Estimated by a model fitted to DFT

Formula & Symmetry & Case & Theory & Remark & Result \\
\hline
quartz-type GeO$_2$ & - & pair made of a carbon atom occupying an oxygen lattice site and a missing germanium atom & surrogate HSE06 hybrid DFT & - & binding energy E$_b$ (energy released on pairing) for C$_\text{O}^{•••}$ + v$_\text{Ge}^{×}$ → (C$_\text{O}$–v$_\text{Ge}$)$^{•••}$ 8.78 eV \\
hexagonal La$_2$O$_3$ & P$\bar{3}$m1 & pair made of a sodium atom occupying a lanthanum lattice site and a niobium atom occupying a lanthanum lattice site & surrogate HSE06 hybrid DFT & shallow levels aren't counted & transition level ε(-2/-3) measured down from the CBM 0.14 eV \\
alpha-quartz SiO$_2$ & - & pair made of a carbon atom occupying an oxygen lattice site and the oxygen self-interstitial & ML-estimated HSE06 hybrid DFT & - & binding energy E$_b$ (energy released on pairing) for C$_\text{O}^{×}$ + O$_\text{i}^{×}$ → (C$_\text{O}$–O$_\text{i}$)$^{×}$ 4.55 eV \\
zinc-blende SiC & - & pair made of a germanium atom occupying a carbon lattice site and an interstitial fluorine atom & ML-estimated HSE06 hybrid DFT & shallow levels aren't counted & transition level ε(+2/+1) measured from the VBM 0.27 eV \\